1. Y0.5Bi0.5Ga0.25Lu0.75O3/AgNb0.75Ta0.25O3 heterojunction, (001) orientation, at the in-plane lattice constant of LSAT: an ML model of a dielectric-dependent hybrid + spin-orbit coupling (remark: this method failed a lab check) Ec(AgTa0.25Nb0.75O3) - Ec(Y0.5Bi0.5Ga0.25Lu0.75O3) -2.15 eV
2. LaAl0.25Sc0.75O3/SrZr0.5Hf0.5O3 on NdScO3(001): an ML model of a dielectric-dependent hybrid + spin-orbit coupling (remark: this method failed a lab check) Ec(SrZr0.5Hf0.5O3) - Ec(LaAl0.25Sc0.75O3) -0.70 eV
3. PbTiO3/NaNbO3 heterojunction, (001) orientation, at the in-plane lattice constant of PbSnO3: an ML model of a dielectric-dependent hybrid + spin-orbit coupling (remark: this method failed a lab check) Ec(NaNbO3) - Ec(PbTiO3) -0.20 eV
4. β-Al0.25Ga1.75O3/β-In0.5Ga1.5O3 on β-Ga2O3(010): an ML model of a dielectric-dependent hybrid + spin-orbit coupling (remark: this method failed a lab check) Ec(β-In0.5Ga1.5O3) - Ec(β-Al0.25Ga1.75O3) -0.75 eV
5. KNb0.5Ta0.5O3/Pb0.5Sr0.5HfO3 heterojunction, (001) orientation, at the in-plane lattice constant of La0.5Bi0.5GaO3: an ML model of a dielectric-dependent hybrid + spin-orbit coupling (remark: this method failed a lab check) Ec(Sr0.5Pb0.5HfO3) - Ec(KTa0.5Nb0.5O3) 1.66 eV
6. β-Al1.5Ga0.5O3/β-Al0.75In0.5Ga0.75O3 on β-AlIn0.25Ga0.75O3(010): an ML model of a dielectric-dependent hybrid + spin-orbit coupling (remark: this method failed a lab check) Ec(β-Al0.75In0.5Ga0.75O3) - Ec(β-Al1.5Ga0.5O3) -1.58 eV
7. SrGeO3/LaY0.25Al0.75O3 heterojunction, (001) orientation, at the in-plane lattice constant of Sr0.5Pb0.5TiO3: an ML model of a dielectric-dependent hybrid + spin-orbit coupling (remark: this method failed a lab check) Ec(LaAl0.75Y0.25O3) - Ec(SrGeO3) 3.95 eV
8. β-AlGaO3/β-Al0.75Ga1.25O3 on β-Al0.25Ga1.75O3(010): an ML model of a dielectric-dependent hybrid + spin-orbit coupling (remark: this method failed a lab check) Ec(β-Al0.75Ga1.25O3) - Ec(β-AlGaO3) -0.32 eV
9. β-Ga2O3/β-In0.5Al0.5GaO3 heterojunction, (010) orientation, at the in-plane lattice constant of β-Al0.5In0.25Ga1.25O3: an ML model of a dielectric-dependent hybrid + spin-orbit coupling (remark: this method failed a lab check) Ec(β-Al0.5In0.5GaO3) - Ec(β-Ga2O3) -0.08 eV
10. β-AlGaO3/β-Ga0.5Al1.5O3 heterojunction, (001) orientation, at the in-plane lattice constant of β-Ga2O3: an ML model of a dielectric-dependent hybrid + spin-orbit coupling (remark: this method failed a lab check) Ec(β-Al1.5Ga0.5O3) - Ec(β-AlGaO3) 0.37 eV
11. Pb0.5Sr0.5HfO3/Pb0.5Ba0.5SnO3 heterojunction, (001) orientation, at the in-plane lattice constant of SrTiO3: an ML model of a dielectric-dependent hybrid + spin-orbit coupling (remark: this method failed a lab check) Ec(Ba0.5Pb0.5SnO3) - Ec(Sr0.5Pb0.5HfO3) -1.56 eV
12. β-Al0.25In0.25Ga1.5O3/β-AlGaO3 on β-Al0.25In0.25Ga1.5O3(010): an ML model of a dielectric-dependent hybrid + spin-orbit coupling (remark: this method failed a lab check) Ec(β-AlGaO3) - Ec(β-Al0.25In0.25Ga1.5O3) 1.04 eV
13. Ba0.5Sr0.5Sn0.25Ge0.75O3/K0.5Ag0.5Ta0.5Sb0.5O3 heterojunction, (001) orientation, at the in-plane lattice constant of SrHfO3: an ML model of a dielectric-dependent hybrid + spin-orbit coupling (remark: this method failed a lab check) Ec(K0.5Ag0.5Ta0.5Sb0.5O3) - Ec(Ba0.5Sr0.5Sn0.25Ge0.75O3) 2.26 eV
14. β-Ga1.75In0.25O3/β-Ga1.5In0.5O3 heterojunction, (−201) orientation, at the in-plane lattice constant of β-Al0.25Ga1.75O3: an ML model of a dielectric-dependent hybrid + spin-orbit coupling (remark: this method failed a lab check) Ec(β-In0.5Ga1.5O3) - Ec(β-In0.25Ga1.75O3) -0.14 eV
15. SrGe0.75Hf0.25O3/AgTaO3 heterojunction, (001) orientation, at the in-plane lattice constant of SrHf0.25Ge0.75O3: an ML model of a dielectric-dependent hybrid + spin-orbit coupling (remark: this method failed a lab check) Ec(AgTaO3) - Ec(SrHf0.25Ge0.75O3) -0.77 eV
16. LaGa0.75In0.25O3/PbSnO3 on SrSnO3(001): an ML model of a dielectric-dependent hybrid + spin-orbit coupling (remark: this method failed a lab check) Ec(PbSnO3) - Ec(LaGa0.75In0.25O3) -1.60 eV
17. SrSnO3/PbHfO3 heterojunction, (001) orientation, at the in-plane lattice constant of Ba0.5Pb0.5ZrO3: an ML model of a dielectric-dependent hybrid + spin-orbit coupling (remark: this method failed a lab check) Ec(PbHfO3) - Ec(SrSnO3) 0.81 eV
18. LaY0.25Sc0.75O3/Sr0.5Ba0.5HfO3 heterojunction, (001) orientation, at the in-plane lattice constant of BaHf0.75Ge0.25O3: an ML model of a dielectric-dependent hybrid + spin-orbit coupling (remark: this method failed a lab check) Ec(Ba0.5Sr0.5HfO3) - Ec(LaSc0.75Y0.25O3) -0.73 eV
19. LaIn0.75Al0.25O3/SrTi0.75Zr0.25O3 heterojunction, (001) orientation, at the in-plane lattice constant of SrTiO3: an ML model of a dielectric-dependent hybrid + spin-orbit coupling (remark: this method failed a lab check) Ec(SrZr0.25Ti0.75O3) - Ec(LaAl0.25In0.75O3) -1.98 eV
20. Ag0.5Na0.5TaO3/AgNbO3 heterojunction, (001) orientation, at the in-plane lattice constant of SrTiO3: an ML model of a dielectric-dependent hybrid + spin-orbit coupling (remark: this method failed a lab check) Ec(AgNbO3) - Ec(Na0.5Ag0.5TaO3) -0.93 eV
21. β-Al0.25In0.5Ga1.25O3/β-Ga2O3 on β-Al0.25In0.25Ga1.5O3(001): an ML model of a dielectric-dependent hybrid + spin-orbit coupling (remark: this method failed a lab check) Ec(β-Ga2O3) - Ec(β-Al0.25In0.5Ga1.25O3) 0.12 eV
22. Y0.5Bi0.5Ga0.25Lu0.75O3/CaSnO3 on PbTiO3(001): an ML model of a dielectric-dependent hybrid + spin-orbit coupling (remark: this method failed a lab check) Ec(CaSnO3) - Ec(Y0.5Bi0.5Ga0.25Lu0.75O3) -1.12 eV
23. SrSn0.25Zr0.75O3/SrZrO3 heterojunction, (001) orientation, at the in-plane lattice constant of SrSnO3: an ML model of a dielectric-dependent hybrid + spin-orbit coupling (remark: this method failed a lab check) Ec(SrZrO3) - Ec(SrZr0.75Sn0.25O3) -0.33 eV
24. KSb0.5Ta0.5O3/SrTi0.75Zr0.25O3 heterojunction, (001) orientation, at the in-plane lattice constant of PbHf0.75Sn0.25O3: an ML model of a dielectric-dependent hybrid + spin-orbit coupling (remark: this method failed a lab check) Ec(SrZr0.25Ti0.75O3) - Ec(KTa0.5Sb0.5O3) -0.54 eV